Estimates, from a fitted model

Columns: ML-estimated highest zone-center phonon frequency [THz]; ML-estimated total thermal conductivity [W/(m K)]; ML-estimated Debye temperature [K]
Rb3Fe(OH)6 is 83 1.22 270
MnH₄CSN is 87 2.75 311
BaIr₀.₂Pt₀.₈O₃ (barium iridium platinum oxide) is 21 2.28 264
Al₂In₇Sb₉ (aluminum indium antimonide) is 9.2 5.1 220
Al₀.₀₅Ga₀.₉₅N (aluminum gallium nitride) is 21 48.3 634
H₂O₃Ru is 63 5.6 472
CrZnO₄ (chromium zinc oxide) is 28 3.52 435
Na₃Eu₂C₃O₉ is 40 2.50 350